All values below are estimates from a machine-learned model of what the named method would give, not calculations or measurements. Some random noise has been added.

For interstitial Mo paired with Cd on the In site (Mo_i–Cd_In) in zinc-blende InP (F-43m), the surrogate HSE06 pair binding energy for neutral defects (positive = bound) is 1.8 eV.
As for bismuth substituting for zirconium adjacent to platinum in an interstitial position in HZO (Pc, alloy with ordered site occupancy), the binding energy (positive if they attract) (between neutral defects) with surrogate HSE06 comes out at 2.0 eV.
What does surrogate HSE06 give for the pair binding energy (energy cost of separating the pair) for neutral defects of a pair made of a bismuth atom occupying an indium lattice site and interstitial nickel in CuAu-I ordered In0.5Ga0.5As (P-4m2, no. 115, alloy with ordered site occupancy)? 0.54 eV.
Result for Cuᵢ-Moᵢ in anatase titania, surrogate HSE06 level, binding energy (positive if they attract) (between neutral defects): 0.14 eV.
Note on interstitial N next to interstitial vanadium in wurtzite BeO (P63mc): complex binding energy (neutral pair from neutral constituents, positive means attraction) with surrogate HSE06 is about 6.20 eV.
With surrogate HSE06, the E_bind (neutral defects, isolated defects minus complex) for a lanthanum vacancy complexed with a substitutional vanadium impurity at the aluminum site in rhombohedral AlLaO3 is 4.68 eV.
The binding energy (separated minus paired, all defects neutral) that surrogate HSE06 assigns to a complex of B substituting for W and a single Ru adatom at nearest-neighbour separation in single-layer tungsten disulfide is 4.9 eV.
Surrogate HSE06 | S on O's site next to Y on Sn's site in rutile SnO2 (P42/mnm) | association energy for neutral pair from neutral constituents (> 0 is attractive) | 0.2 eV
The predicted binding energy for neutral defects (energy cost of separating the pair) for the nitrogen-selenium pair (Nᵢ–Se_As) in zinc-blende AlAs, using surrogate HSE06, is about 1.4 eV.
As for a defect pair of Co replacing B and Cr replacing B (Co$_{\mathrm{B}}$–Cr$_{\mathrm{B}}$) in zinc blende boron nitride, the binding energy E$_{b}$ (neutral defects, isolated defects minus complex) with surrogate HSE06 comes out at 1.5 eV.
